1. Mg2Ni2Si (Fdd2): ML-r2SCAN longitudinal sound speed 6.12 km/s
2. Ga4RhPd3 (P4/mmm): ML-r2SCAN longitudinal sound speed 4.58 km/s
3. La6SnP2S3 (C2/m): ML-r2SCAN+rVV10 longitudinal sound speed 4.83 km/s
4. MnCdS2 (I2_13): ML-r2SCAN+rVV10 longitudinal sound speed 4.37 km/s
5. MoTi5 (P6_322): ML-r2SCAN longitudinal sound speed 5.96 km/s
6. CaTbGa3Si (P-1): ML-r2SCAN longitudinal sound speed 4.89 km/s
7. Mg5FeO8 (F-43m): ML-r2SCAN+U longitudinal sound speed 8.07 km/s
8. HgSb4Te3 (P2/c): ML-r2SCAN+rVV10 longitudinal sound speed 3.01 km/s
9. InSb3 (Im-3): ML-r2SCAN longitudinal sound speed 3.32 km/s
10. Y6Mn6Zn3In3N2 (P3m1): ML-r2SCAN longitudinal sound speed 4.91 km/s
11. Tm2CoSi2 (R3c): ML-r2SCAN longitudinal sound speed 4.82 km/s
12. Ca2Mg2AlSi2Pt3 (P-42m): ML-r2SCAN longitudinal sound speed 4.59 km/s
13. Te18AsIr2O8 (P-6m2): ML-r2SCAN longitudinal sound speed 2.80 km/s
14. ZrRhPd (Cmcm): ML-r2SCAN longitudinal sound speed 5.05 km/s
15. Ta5OsCu4 (P4_2/ncm): ML-r2SCAN longitudinal sound speed 4.53 km/s
16. Pa2GeSi5 (P4/mmm): ML-r2SCAN longitudinal sound speed 5.43 km/s